Machine-learning estimates, not calculations

{"compound": "4H-SiC", "space_group": "P63mc", "system": "complex of S replacing a C atom and a Li_i interstitial", "method": "ML-predicted HSE06", "binding energy (attraction positive) for S_C(0) + Li_i(+1) → S_C–Li_i(+1) [eV]": 1.13}
{"compound": "monoclinic HfO2", "system": "complex of a Li interstitial and a Mn interstitial", "method": "surrogate HSE06", "pair binding energy at total charge +5 [eV]": -0.61}
{"compound": "baddeleyite (ZrO2)", "system": "one Ag atom in place of a host Zr atom and N substituting for O side by side", "method": "ML-predicted HSE06", "remark": "shallow levels aren't counted", "thermodynamic +1/0 level above the valence band [eV]": 2.14}